Within ML-DD-RSH-CAM, interstitial H in PdSeO3 (P21/m) (remark: further charges may be stable) is found to have a donor level (+1/0) above Ev of 2.28 eV.
Antisite selenium on the phosphorus sublattice in Ga3PSe6 (#2) was studied in ML-DD-RSH-CAM (remark: further charges may be stable), where its donor level (+1/0) above Ev equals 1.03 eV.
Substitutional iron on the copper site in Cu2CdSiTeSe3 (#8) was studied in ML-HSE06 (remark: further charges may be stable), where its donor level (+1/0) above Ev equals 0.97 eV.
Within ML-HSE06, a sodium self-interstitial in NaBi2SbO6 (#146) (remark: further charges may be stable) is found to have a donor level (+1/0) above Ev of 3.35 eV.